monoclinic La4PdTe3 [No. 13] by ML-r2SCAN+rVV10 -> shear modulus G 24 GPa
Al0.5625Ga0.4375Sb/In0.5Ga0.5As0.375Sb0.625 on GaSb(001) by ML-HSE06 + SOC (remark: this method failed a lab check) -> band offset VBM(first layer) − VBM(second layer) -0.1 eV
monoclinic LiLa3Fe2O6 (100) [No. 12] by ML-DFT (r2SCAN) -> IP 2.4 eV
orthorhombic C8H3F2NO [No. 19], paired N-on-O and O-on-N antisites, charge: 0 by ML-DFT (r2SCAN) -> ΔE for site exchange of a nearby atom pair 1.0 eV
hexagonal TiPCuN (10-12) [No. 186] by ML-DFT (r2SCAN) -> E_surf 1.0 J m-2
amorphous As26In24Se50 by ML-r2SCAN+rVV10 (remark: a learned potential made the glass) -> dens. 5.2 g/cm^3
K2Ba4Sn7Sb2O24 [P-1], temperature: 300 by ML-DFT (r2SCAN) -> isotopically pure average lattice thermal conductivity at 300 K (r2SCAN, BTE) 4 W/(m·K)
orthorhombic Ga2SbPO7 [No. 55] by ML-r2SCANh -> clamped-ion dielectric permittivity ε(∞) 3.5
Ca3Ag2Cl8 [C2/m] by ML-DFT (r2SCAN) -> bulk elastic modulus 25 GPa
monoclinic Cd2YAg5S6 [No. 12] by ML-hybrid DFT (HSE06) -> estimated energy band gap 1.6 eV
crystalline TaZrC2/a-HfO2, with 2 interfacial O atoms per nm² by ML-DFT (r2SCAN) (remark: a learned potential made the glass; this method failed a lab check) -> effective metal work function 5.0 eV
1L PbI2 contacted by NiAl(110) by ML-r2SCAN+rVV10 with HSE06 band edges (remark: this method failed a lab check) -> barrier height ΦBn 0.5 eV